Estimates for ideal, clean interfaces

| crystal | theory | remark | W_sep [J/m²] |
|---|---|---|---|
| P63/mmc La(0001) on I-42d SiO2(101) | ML-estimated r2SCAN+rVV10 | this method failed a lab check: work of separation | 2.71 |
| cubic Au(111) covered by rhombohedral Bi(011̄2) | ML-estimated r2SCAN+rVV10 | - | 1.43 |
| rhombohedral PtCoO₂(112̄0) covered by hexagonal PdTe(101̄0) | ML-estimated r2SCAN+rVV10 | - | 1.24 |
| tetragonal Fe₂B(101) covered by cubic Sr₃SnO(100) | ML-estimated r2SCAN+rVV10 | - | 1.85 |
| rhombohedral Ag₃AsS₃(112̄0) covered by hexagonal ThNi₂(0001) | ML-estimated r2SCAN+rVV10 | this method failed a lab check: work of separation | 2.39 |
| orthorhombic Sc₂S₃(001) covered by orthorhombic Ca₂Si(011) | ML-estimated r2SCAN+rVV10 | - | 1.73 |
| cubic HoTe(100) covered by cubic Ti₂C(100) | ML-estimated r2SCAN+rVV10 | - | 1.75 |
| I4/mmm Gd2BiO2(101) on I-42m Cu2ZnGeS4(001) | ML-estimated r2SCAN+rVV10 | this method failed a lab check: work of separation | 0.97 |